Approximate values: calculated results with some random noise added.

Within approximate HSE06 + SOC, the conduction band lineup (second layer measured from the first layer) for the InAsSb (Sb content 6.25%)/InGaSb (In content 18.75%) interface, pseudomorphic on InAs0.9375Sb0.0625(001) comes to about 0.7 eV.
Note that the approximate HSE06 + SOC valence band lineup (first layer measured from the second layer) for the AlGaSb (Al content 43.75%)/AlAsSb (Sb content 93.75%) interface, pseudomorphic on GaSb(001) is about 0.16 eV.
What does approximate HSE06 + SOC give for the conduction band lineup (second layer measured from the first layer) of the GaAsSb (Sb content 75%)/indium arsenide interface, pseudomorphic on GaAs0.0625Sb0.9375(001)? about -0.54 eV.
The valence band lineup (first layer measured from the second layer) for KTaO3/Ba0.5Ca0.5SnO3 on SrZr0.5Sn0.5O3(001), according to approximate dielectric-dependent hybrid + SOC, is 0.66 eV.
The valence band lineup (bottom layer measured from the top layer) obtained with approximate r²SCAN+rVV10 with HSE06 band edges for the 2D heterostructure tin monosulfide/molybdenum ditelluride (remark: this method failed a lab check: barrier for holes) is about -0.31 eV.
The table lists the approximate r²SCAN+rVV10 work of separation per unit area for the tetragonal Ga2AsP (100) [zincblende (110)]/cubic lanthanum oxide (110) interface as 1.52 J/m².
Based on approximate HSE06 + SOC, the valence band lineup (first layer measured from the second layer) for the ZnSTe (Te content 68.75%)/Zn0.375Cd0.625S0.3125Se0.6875 interface, pseudomorphic on InP(110) is estimated at 0.7 eV.
As for the C-F pair (C_O–F_O) in monoclinic HfO2 (P2_1/c), the transition level ε(2+/−) measured down from the CBM with approximate HSE comes out at 3.5 eV.
The table lists the approximate r²SCAN with HSE06 band edges n-type Schottky barrier height for V3Pt on Ge(111) (remark: this method failed its lab check) as about 0.41 eV.
Based on approximate r²SCAN, the upper-bound estimate of the three-dimensional migration energy barrier for interstitial Si (Si_i) diffusion in YF3 (Pnma, orthorhombic, q = +4) (remark: 1 of the search's elastic bands or relaxations gave no result, which could hide a lower path) is estimated at about 2.3 eV.
The E_rel (lowest found at r = 4.81 Å, q = 0, zero at the nearest pair) that approximate r²SCAN assigns to F on O's site next to N on O's site in HfO2 (Pca21) is about 0.2 eV.
We consider the Al-In pair (Al_Zn–In_Zn) in sphalerite ZnSe, for which the approximate r²SCAN E_rel (lowest found at r = 5.67 Å, q = +2, zero at the nearest pair) is -0.03 eV.
